Estimates for ideal, clean interfaces

| Compound | Method | Remark | Work of separation per unit area [J/m2] |
|---|---|---|---|
| cubic BaS(100) covered by cubic PdCu3(111) | surrogate r2SCAN+rVV10 | this method failed a lab check: work of separation | 1.06 |
| cubic ScPd3(100) covered by trigonal Ta2N(10-10) | surrogate r2SCAN+rVV10 | - | 3.74 |